At the ML-r2SCAN level, amorphous Si71La15Al14 oxide (remark: a learned potential made the glass) shows a predicted electronic band gap taking tail states into account of 4.42 eV. According to ML-HSE06, amorphous Si0.66Al0.34O1.52N0.21 (remark: a learned potential made the glass) has a predicted electronic band gap taking tail states into account of 5.02 eV. According to ML-r2SCAN, amorphous La73Si22Y5 oxide (remark: a learned potential made the glass) has a predicted electronic band gap taking tail states into account of 4.13 eV. At the ML-HSE06 level, amorphous Y2O3-MgO-SiO2-La2O3 (molar ratio 36.4:44.3:12.9:6.4) (remark: a learned potential made the glass) shows a predicted electronic band gap taking tail states into account of 4.94 eV. According to ML-r2SCAN+D3, amorphous Ge20Si11Te49Se20 (remark: a learned potential made the glass) has a predicted electronic gap not counting tail states of 1.14 eV. At the ML-HSE06 level, amorphous Si76Al24 oxynitride with 38% N (remark: a learned potential made the glass) shows a predicted electronic band gap taking tail states into account of 4.65 eV. At the ML-r2SCAN+D3 level, amorphous Te33As28Ge17Se12Si10 (remark: a learned potential made the glass) shows a predicted electronic gap not counting tail states of 1.20 eV. According to ML-r2SCAN, amorphous TiO2-SiO2-Ta2O5 (molar ratio 52.2:39.1:8.7) (remark: a learned potential made the glass) has a predicted electronic band gap taking tail states into account of 3.14 eV. According to ML-HSE06, amorphous Te61Si19As10Ga10 (remark: a learned potential made the glass) has a predicted electronic gap not counting tail states of 1.58 eV. At the ML-r2SCAN+D3 level, amorphous Se85Ge10Cl5 (remark: a learned potential made the glass) shows a predicted electronic gap not counting tail states of 1.72 eV. At the ML-r2SCAN level, amorphous Si0.54Y0.26Ti0.2O1.63N0.16 (remark: a learned potential made the glass) shows a predicted electronic band gap taking tail states into account of 2.78 eV. According to ML-r2SCAN+D3, amorphous Se50As32Si18 (remark: a learned potential made the glass) has a predicted electronic gap not counting tail states of 1.90 eV. According to ML-r2SCAN+D3, amorphous S34As23Ga23Si20 (remark: a learned potential made the glass) has a predicted electronic gap not counting tail states of 1.86 eV. According to ML-r2SCAN+D3, amorphous Te55As25Ge20 (remark: a learned potential made the glass) has a predicted electronic gap not counting tail states of 1.01 eV. At the ML-HSE06 level, amorphous Ge0.5Y0.43Ta0.07O1.54N0.19 (remark: a learned potential made the glass) shows a predicted electronic band gap taking tail states into account of 4.29 eV. According to ML-r2SCAN+D3, amorphous Se44S31Si17Ge8 (remark: a learned potential made the glass) has a predicted electronic gap not counting tail states of 2.20 eV.